According to ML-r2SCAN+rVV10, the CuZn(110)–monolayer MoSe2 interface has an unrelaxed W_sep of 0.67 J/m2.

At the ML-GGA-PBEsol level, Y2MnFe2Ir [No. 194] shows a predicted band gap of 0.00 eV.